Ca4MgN6Si2 (space group Fddd), (011)-oriented surface / ML-r²SCAN / direction-averaged surface stress (tensile positive) 0.37 N/m
PtB (space group Pm-3m), (210) surface / ML-r²SCAN / direction-averaged surface stress (tensile positive) 2.09 N/m
BaGa2Si2 (space group I4/mmm), (103)-oriented surface / ML-r²SCAN / direction-averaged surface stress (tensile positive) 1.15 N/m
Br7Ge2Tl3 (space group I4/mmm), (301)-oriented surface / ML-r²SCAN+rVV10 / direction-averaged surface stress (tensile positive) 0.00 N/m
DyGa2 (space group Imma), (011)-oriented surface / ML-r²SCAN / direction-averaged surface stress (tensile positive) 1.09 N/m
Dy2GeO6Pd (space group C2/c), (10-1)-oriented surface / ML-r²SCAN / direction-averaged surface stress (tensile positive) 1.29 N/m
Fe2Sb2Sr (space group P-3m1), (10-12)-oriented surface / ML-r²SCAN+rVV10 / direction-averaged surface stress (tensile positive) 0.33 N/m
ZrCuSiAs (space group P4/nmm), (100) surface / ML-r²SCAN / direction-averaged surface stress (tensile positive) 1.01 N/m